CrGaAu2N2O2 (C2/c), Au migration by the interstitial mechanism, charge: 1, path: the easiest | ML-HSE06 on a learned potential's paths | migration barrier: 0.43 eV
Li11Mn4Al2Fe3 (P-1), vacancy-mediated Li self-diffusion, path: the easiest | ML-r2SCAN on a learned potential's paths | migration barrier: 0.32 eV
ZnB9N (R-3m), vacancy-mediated Zn self-diffusion, ion charge: 2, path: the easiest | ML-HSE06 on a learned potential's paths | migration barrier: 0.78 eV
Zn3BeTe4 (I-42m), interstitial Te diffusion, path: the easiest | ML-HSE06 on a learned potential's paths | migration barrier: 0.18 eV